Estimates, from a fitted model

# ML-estimated electron affinity [electron volts]; ML-estimated band gap [electronvolts]; ML-estimated volume per atom [Å³]; ML-estimated bulk modulus [GPa]; ML-estimated formation energy [eV/atom]
SrGe₃S₄: 3.4, 1.9, 23.1, 38.6, -0.81
SnH₅SBr₃N₂: 3.8, 2.6, 17.36, 13.6, -0.47
Ni₀.₉₁Sn₁.₀₉O₂: 3.4, 1.6, 14.14, 62, -1.35
Cs₅Mg₄Sn₄.₅Pb₀.₅H₄S₁₇N: 3.0, 2.5, 26.9, 21.3, -0.94
Zn₀.₈Sn₁.₂N₂: 4.7, 1.4, 13.56, 134, -0.09
Ba2Zn2HgO5: 2.4, 2.7, 15.91, 95, -2.04
MgGeP₂: 3.8, 2.1, 21.9, 71, -0.41
MoH₅CS₃N₂: 3.8, 2.4, 13.86, 13.3, -0.24